Estimated by a model fitted to DFT

At the estimated HSE06 level, the indium-lanthanum pair (In<sub>Ga</sub>–La<sub>Ga</sub>) in zinc-blende gallium(III) arsenide in #216 shows a binding energy (positive if they attract) (In_Ga(0) + La_Ga(0) → In_Ga–La_Ga(0)) of -0.03 eV.
At the estimated HSE06 level, the calcium-silicon pair (Ca<sub>Al</sub>–Si<sub>Al</sub>) in θ-aluminium oxide shows a binding energy (positive if they attract) (Ca_Al(0) + Si_Al(+1) → Ca_Al–Si_Al(+1)) of 0.29 eV.
At the ML-estimated HSE06 level, the aluminum-zinc pair (Al<sub>Hf</sub>–Zn<sub>Hf</sub>) in HZO in #7 (alloy with ordered site occupancy) shows a binding energy (positive if they attract) (Al_Hf(0) + Zn_Hf(+1) → Al_Hf–Zn_Hf(+1)) of 1.19 eV.
At the estimated HSE06 level, the zinc-zinc pair (Zn<sub>Si</sub>–Zn<sub>Si</sub>) in zinc-blende silicon carbide shows a binding energy (positive if they attract) (Zn_Si(0) + Zn_Si(0) → Zn_Si–Zn_Si(0)) of 0.24 eV.
According to surrogate HSE06, the carbon-lithium pair (C<sub>O</sub>–Li<sub>i</sub>) in low quartz (silicon dioxide) has a binding energy (positive if they attract) (C_O(-2) + Li_i(+1) → C_O–Li_i(-1)) of 3.11 eV.
At the estimated HSE06 level, the chromium-nickel pair (Cr<sub>i</sub>–Ni<sub>i</sub>) in hafnium dioxide in #29 shows a binding energy (positive if they attract) (Cr_i(-1) + Ni_i(-1) → Cr_i–Ni_i(-2)) of 0.74 eV.
At the ML-predicted HSE06 level, the lutetium-zirconium pair (Lu<sub>Ga</sub>–Zr<sub>Ga</sub>) in monoclinic gallia shows a binding energy (positive if they attract) (Lu_Ga(0) + Zr_Ga(+1) → Lu_Ga–Zr_Ga(+1)) of 0.06 eV.
According to estimated HSE06, Zr on In's site next to interstitial Li in CuAu-I ordered InGaAs2 in P-4m2 (an ordered alloy) has a binding energy (positive if they attract) (Fermi level at the valence band's top) of -0.32 eV.